| Crystal | Symmetry | Method | Atomisation energy per atom [eV per atom] |
|---|---|---|---|
| K2SnCl4F2 | No. 12 | ML-r²SCAN+rVV10 | 3.5 |